Neural-network predictions for known or invented materials.

ML-r2SCAN+U+rVV10 run on PdF4 (space group P42/mnm) finished: valence-band hole effective mass = 4 mₑ
ML-r²SCAN run on tetragonal BeZnSn2As4 (space group I-42d, tetragonal) finished: electronic dielectric permittivity εel (r2SCAN meta-GGA) = 12
ML-r2SCAN with HSE06 band edges run on Ti5Ge3 on 3C-SiC(001) (remark: this method failed a lab check) finished: barrier height ΦBn = 0.4 eV
ML-r2SCAN and r2SCAN+rVV10 run on monoclinic Ag2CdSiS4 (space group Pc, monoclinic) finished: optical permittivity ε_opt = 5.7
ML-r2SCAN+rVV10 with HSE06 band edges run on LiTaO3(10−10) (lithium niobate type) with an Ag(111) overlayer finished: barrier height ΦBn = 1.5 eV
ML-HSE06 run on tetragonal Gd2Ni5PtO10 (space group P-4, tetragonal) finished: optical permittivity ε_opt = 5.4
ML-r2SCAN with HSE06's shift run on amorphous Ca0.62Al0.22Zr0.16O1.27 (remark: a learned potential made the glass; this method failed a lab check) finished: estimated optical band gap (Tauc) = 5.2 eV
ML-r²SCAN run on cubic Si6GeC10 (space group P-43m, cubic) finished: low-frequency dielectric constant = 11